All results below come from a machine-learned surrogate that estimates what the named method would give; none is a calculation or measurement. Some random noise has been added.

In this work, the interfacial segregation energy (energy at the preferred interface site, taking the semiconductor interior as zero) for the Pt/Si(110) interface with the Pt_i defect (remark: an idealized interface) at the estimated r2SCAN level is about -1.82 eV.
The pair binding energy obtained with estimated HSE06 for the nearest-neighbour pair of Si at a site normally held by Hf and Sr at a site normally held by Hf in HfZrO4 (remark: all defects neutral) is 1.3 eV.
For the relaxed separation work of fluorite-type SrF2(110) coated with Ru(0001), with Si impurities at 8.5e14 cm⁻² at the boundary (remark: this method failed a lab check: a work of adhesion's change between two substrates), estimated r2SCAN+rVV10 yields 0.55 J/m2.
Estimated r2SCAN best-site segregation energy (interface minus semiconductor interior) for an interstitial Li atom in the interfacial region of amorphous CaO/Si(001) (remark: an idealized interface; a learned potential made the glass): -1.1 eV.
Using estimated HSE06, we find that the neutral-pair binding energy for the Cl-on-O substitution and one Cu atom in place of a host Ti atom side by side in rutile TiO2 is 3.7 eV.
In the estimated r2SCAN+rVV10 description of the W(110)-on-HfO2(210) (polar orthorhombic hafnia structure) interface carrying an amount of H equivalent to 3/4 ML (remark: this method failed a lab check: a work of adhesion's change between two substrates), the film-substrate work of separation (including relaxation, with the impurity remaining on the surface where it is more stable) is about 1.21 J/m2.
Estimated r2SCAN+rVV10 puts the impurity-modified work of separation for RuAl(110) bonded to In2O3(110) (bixbyite structure) with N impurities at 6.9e14 cm⁻² in between (remark: this method failed a lab check: a work of adhesion's change between two substrates) at 1.99 J/m².
For reference, the estimated HSE06 defect binding energy (pair and separate parts all uncharged, positive means bound) for the Re-on-Ge substitution and Zr on the Ge sublattice on neighbouring sites in SiGe (F-43m) is 0.63 eV.
Estimated HSE06 neutral-state binding energy for crystalline InGaZnO4, with Ga and Zn ordered in rows containing Bi on the In sublattice and the Mn-on-In substitution as nearest neighbours: about 0.99 eV.
Checked the estimated HSE06 neutral binding energy (referenced to the two isolated neutral defects, positive if pairing is favoured) for substitutional vanadium on the Ga site paired with Sb at a site normally held by P at nearest-neighbour distance in zinc-blende GaP and got 0.7 eV.
Estimated interface segregation energy for one Al atom in an interstitial position at the boundary between Ge(001) and a film of Mo2N (remark: an idealized interface) (estimated r2SCAN): -1.93 eV.
